Estimates, from a fitted model

For each compound: ML-estimated volume per atom [Å³ per atom]; ML-estimated bulk modulus K [GPa]; ML-estimated melting temperature [kelvin]; ML-estimated formation energy [eV/atom]
Mg₂ZnCl₂O₂: 14.3 80 1437 -2.4
BiS24I3: 28 11.8 488 -0.03
K₃Sr₃V₃Re₂O₁₉: 16.0 40.4 1161 -2.5
K3Ag5O4: 21 35.9 979 -0.74
Rb₂PPt₃Se₆: 27 23.6 975 -0.63
Cd₃N₁₀Na₄O₂₀: 12.9 31.7 637 -0.70
scandium zinc nitride (ScZn₆N₆): 11.3 152 1577 -0.38
thallium platinum bromide (Tl₃PtBr₅): 31 17.9 666 -0.74
CuH₄Br₂O₈: 11.6 24.5 504 -0.43
molybdenum tantalum sulfide (Mo₀.₁₁Ta₀.₈₉S₂): 19.2 59 1579 -1.1
Zn₂Si₆Mo₃H₈N₆O₁₀: 11.5 64 1086 -1.5
Ca₅Ge₂As₆ (space group Pbam): 25 54 1497 -1.0
C₃H₃N₂NaO₃S: 11.7 16.9 518 -0.69
Hg₂BH₉C₅O₂F₄: 11.1 14.2 405 -0.79
Sr2LiReS6 (space group I4/m): 22 45.4 1271 -1.3
NiTeH₄O₅: 9.9 42.4 755 -1.1
erbium praseodymium yttrium fluoride (Er₀.₄Pr₁.₆Y₅F₂₁) (space group P4₁2₁2): 13.4 91 1336 -4.4
thallium tin bromide (TlSnBr₃): 33 17.9 523 -0.9
MnFe(SeO₃)₂: 13.5 55 1025 -1.3
iron mercury bromide (Fe₂Hg₃Br₈): 29 17.5 596 -0.67
ClH3TeNO5: 12.4 18.6 441 -0.60
Eu₄AlSiSO₈: 14.1 128 1928 -3.3
sodium europium iridium oxide (NaEu₂IrO₆): 12.7 123 1622 -2.4
La₂CaCCl₂: 25 53 1411 -1.6
SnH₆N₇Cl₃ (space group P-1): 13.3 11.8 392 -0.09
Gd₂Mn₃As₄S₁₂: 21 44.5 1058 -0.9
GdMgPt0.1Pd0.9: 22 69 1270 -0.71
CrH₆C₂Cl₃O₂: 13.3 12.6 483 -0.78
Mg₅MnAsH₆N: 12.0 55 1150 -0.47
aluminum yttrium oxide (Al₃YO) (space group Pm-3m): 16.5 99 1600 -1.2
Er₃B₅O₁₂: 9.7 194 1780 -3.3
MnVH2O5 (space group Pbca): 10.4 47.8 881 -1.8